formula, symmetry, functional, refractive index extrapolated to infinite wavelength
NaSiSe₁₅, Pmma, ML-r2SCAN shifted to the HSE06 gap, 2.86
LaZn3P3, Pnma, ML-r2SCAN shifted to the HSE06 gap, 3.56
Ca₁₀Te₃C₁₁, C2, ML-r2SCAN shifted to the HSE06 gap, 2.55
HoSbSe₃, P2₁/m, ML-r2SCAN+rVV10 shifted to the HSE06 gap, 3.07
LaMg₃P₃, R3, ML-r2SCAN shifted to the HSE06 gap, 2.88
Na₅GeAs₂P, C222₁, ML-r2SCAN shifted to the HSE06 gap, 2.79
K₃LaAc₂Se₆, C2/m, ML-r2SCAN+rVV10 shifted to the HSE06 gap, 2.20
BiBrF₈, P1̄, ML-r2SCAN+rVV10 shifted to the HSE06 gap, 1.68
C₃H₇BiO₇Zn, P2₁2₁2₁, ML-r2SCAN+rVV10 shifted to the HSE06 gap, 1.72
BaSb₂S₄, P2₁/c, ML-r2SCAN+rVV10 shifted to the HSE06 gap, 2.82
NaHg₂IO₆, Cc, ML-r2SCAN shifted to the HSE06 gap, 2.03
Ca₃NBr₃, C2/m, ML-r2SCAN+rVV10 shifted to the HSE06 gap, 1.94
Ce₂Te₇O₁₇Br₂, P2/c, ML-r2SCAN shifted to the HSE06 gap, 2.15
Rh₂SeSBr₂, Cm, ML-r2SCAN+rVV10 shifted to the HSE06 gap, 3.04
C20H26SrV4O12S2, P-1, ML-r2SCAN+rVV10 shifted to the HSE06 gap, 1.86
BaLaGa₃Te₇, P2₁, ML-r2SCAN shifted to the HSE06 gap, 2.90
RbKNaBr₆, Cm, ML-r2SCAN shifted to the HSE06 gap, 1.92
Co₂WTi₃(PO₄)₆, P1, ML-r2SCAN+U shifted to the HSE06 gap, 1.97
KCr3Pb2F15, R32, ML-r2SCAN+U shifted to the HSE06 gap, 1.588
LuBiSe₃, R3m, ML-r2SCAN+rVV10 shifted to the HSE06 gap, 3.22
Mg₂CrO₄, C2/c, ML-r2SCAN+U shifted to the HSE06 gap, 2.04
FrRu(SeO₄)₂, C2/m, ML-r2SCAN shifted to the HSE06 gap, 1.86
Fr₂PbI₂Br₂, I4/mmm, ML-r2SCAN shifted to the HSE06 gap + SOC, 2.02
CsScS2, R-3m, ML-r2SCAN shifted to the HSE06 gap, 2.28